Machine-learning estimates, not calculations

α-Al2O3, single K interstitial directly beside one Be atom in an interstitial position / ML-HSE06 / binding energy for Be_i(0) + K_i(-1) → Be_i–K_i(-1) 0.86 eV
B4 ZnO, Hf at a Zn site next to a Na_i interstitial / ML-estimated HSE06 / equilibrium binding energy at the conduction band's bottom -0.96 eV
c-Si, complex of an extra Fe atom between lattice sites and a single P atom replacing Si at nearest-neighbour separation / surrogate HSE06 / binding energy with pair and constituents neutral 0.01 eV
AlN, +2 state of diffusing Hf interstitials, wurtzite / estimated r2SCAN / migration barrier 2.06 eV
4H-SiC in P63mc, fluorine at a carbon site paired with a fluorine atom occupying a silicon site / ML-HSE06 / binding energy (positive if they attract) (F_C(0) + F_Si(-1) → F_C–F_Si(-1)) 4.57 eV
HfZrO4 in Pc, first-neighbour pair formed by the Al-on-Hf substitution and substitutional Lu on the Zr site, an ordered alloy / surrogate HSE06 / neutral complex dissociation energy 1.21 eV
monoclinic HfO2 in P21/c, nearest-neighbor pair of a Mn_i interstitial and a H interstitial / surrogate HSE06 (remark: shallow levels aren't counted) / ε(+4/+3) referenced to the valence band edge 1.81 eV
Ge in Fd-3m, 0 state of diffusing Hf interstitials, diamond-cubic / estimated r2SCAN / long-range migration barrier 1.74 eV
c-BN, Cl on N's site next to Si on B's site / estimated HSE06 / energy gain upon Cl_N(0) + Si_B(+1) → Cl_N–Si_B(+1) 1.58 eV
β-Si3N4, nearest-neighbour pair of an extra Mn atom between lattice sites and substitutional S on the N site / estimated HSE06 / energy lowering upon pairing, S_N(-1) + Mn_i(0) → S_N–Mn_i(-1) 1.11 eV
cubic InP in F-43m, Ga on P's site next to N on P's site / ML-HSE06 / binding energy associated with Ga_P(+4) + N_P(0) → Ga_P–N_P(+4) 0.36 eV
Ga2O3 in C2/m, migration of interstitial C, β-phase, charge -2 / ML-r2SCAN / migration barrier 1.56 eV
SnO2, interstitial As atoms carrying total charge -1, rutile / ML-HSE06 / migration energy 0.78 eV
zinc-blende ZnSe in F-43m, Br_Se substitution next to a vacant Se site / estimated HSE06 (remark: shallow levels aren't counted) / +3/+1 level, VBM-referenced 1.01 eV
α-GaN, complex of Hf replacing a Ga atom and O at a N site / surrogate HSE06 / binding energy (Fermi level at the valence band's top) -0.52 eV
In2O3 in Ia-3, P migration by the interstitial mechanism, bixbyite, charge +1 / estimated r2SCAN / diffusion barrier 1.64 eV
zinc-blende GaP in F-43m, interstitial Cu atom with one O atom in an interstitial position as its nearest neighbour / surrogate HSE06 / binding energy associated with Cu_i(+1) + O_i(0) → Cu_i–O_i(+1) 0.28 eV
wurtzite BeO, Si_Be-V_O pair / ML-estimated HSE06 (remark: shallow levels aren't counted) / location of ε(0/-1) above the valence band edge 6.99 eV
hexagonal La2O3, single Be atom replacing La as a nearest neighbour of Y at a site normally held by La / estimated HSE06 / reaction energy gain for Be_La(-1) + Y_La(0) → Be_La–Y_La(-1) 0.16 eV
alpha-quartz GeO2 in P3121, As on the Ge site next to substitutional Ca on the Ge sublattice / ML-predicted HSE06 / complex binding energy, As_Ge(+1) + Ca_Ge(-2) → As_Ge–Ca_Ge(-1) 1.88 eV
α-quartz SiO2, substitutional P on the Si sublattice beside substitutional Ca on the Si sublattice / surrogate HSE06 (remark: shallow levels aren't counted) / thermodynamic charge transition level (+1/0) from the valence band 1.54 eV
zinc-blende AlAs, diffusing Be interstitials with charge +2 / ML-estimated HSE06 / diffusion barrier 0.47 eV
periclase (MgO), complex of the Na interstitial and interstitial C at nearest-neighbour separation / ML-HSE06 / binding energy of the complex formed via C_i(-2) + Na_i(+1) → C_i–Na_i(-1) 1.42 eV
zinc-blende GaAs, Hf-on-Ga substitution directly beside the K_i defect / ML-HSE06 / binding energy at E_F = mid-gap -0.2 eV